KNa2BS3 (Pmmn), (021) facet / ML-r2SCAN+rVV10 / IP: 4.31 eV
RaMnP2O7 (P-1) / ML-r2SCAN, with HSE06's ε∞ / static relative permittivity: 8.9
Y4SnAsTe2 (P3m1) / ML-r2SCAN+rVV10 / compression modulus: 67 GPa
TiAl2 on ZnS(110) / ML-r2SCAN meta-GGA / specific interface energy γ_i: 0.67 J m-2
interface of Cd0.125Zn0.875Te with In0.1875Ga0.8125As0.1875Sb0.8125 grown on Zn0.5Cd0.3125Mg0.1875Te(001) / ML-HSE06 + SOC (remark: this method failed a lab check) / valence band offset ΔE_v (positive if lower in In0.1875Ga0.8125As0.1875Sb0.8125): -0.67 eV
yttrium orthovanadate (I41/amd) / ML-r2SCAN, quasi-harmonic to first order / r2SCAN-calculated average linear thermal expansivity at room temperature: 3.6 ppm/K
Nd4Pd3Sb8 (P-42m), (100) facet / ML-r2SCAN meta-GGA / surface energy γ: 0.84 J m-2
Ba3In2P4 (Pnnm), interstitial P / ML-r2SCAN+rVV10 with HSE06 band edges (remark: further charges may be stable) / transition level ε(0/-1) measured from the VBM: 0.70 eV